Machine-learning estimates, not calculations

[surrogate r2SCAN+rVV10] CuPd(110) bonded to LaB6(111) (calcium hexaboride type) (remark: this method has passed no lab check, and failed one on pairs that react): work of separation = 2.36 J/m2